Approximate values: calculated results with some random noise added.

The approximate HSE06 number for the metastable acceptor level (0/-1) above E_v of F at the O position in alpha-quartz silica is 4.48 eV.
Here the conduction band lineup (BaAgP measured from InGaAs2) for P63/mmc BaAgP(10-10) on P-4m2 InGaAs2(100) [zincblende (110)] is given by approximate r²SCAN+rVV10 with HSE06 band edges as about 0.84 eV.
Result for a Mg substitutional adjacent to a Sn substitutional in diamond (carbon), approximate HSE06 level, E_b (energy cost of separating the pair) for neutral pair from neutral constituents: about 5.48 eV.
At the approximate r2SCAN level, the three-dimensional migration energy for O migration by the interstitial mechanism in ZnTe (F-43m, zinc-blende, charge 0) is about 1.0 eV.
For the E_b (energy cost of separating the pair) for neutral pair from neutral constituents of As on C's site next to Sn on C's site in C (Fd-3m) (remark: As_C–Sn_C(0) may not be converged), approximate HSE06 yields -2.29 eV.
We report the approximate r²SCAN+rVV10 with HSE06 band edges conduction band lineup (PbTe measured from MoSe2) for PbTe (111) (Fm-3m) on a MoSe2 (0001) (P63/mmc) substrate as -0.66 eV.
